Machine-learning estimates, not calculations

ML-estimated r2SCAN+rVV10 run on SrCl2(111) [Fm-3m] on an In4Te3(010) [Pnnm] substrate finished: W_sep = 0.2 J m-2
ML-estimated r2SCAN+rVV10 run on Ti(0001)–Ti-ended Mn5Si3-type Ti5Si3(0001) interface (remark: this method has passed no lab check, and failed one on pairs that react) finished: W_sep = 4 J m-2
ML-estimated r2SCAN+rVV10 run on HgPo(110) [Fm-3m] on a LaAlO3(10-14) [R-3c] substrate (remark: this method failed a lab check: work of separation) finished: W_sep = 0.7 J m-2
ML-estimated r2SCAN+rVV10 run on Pd(100) [Fm-3m] on a MoO2(001) [P42/mnm] substrate finished: W_sep = 2.1 J m-2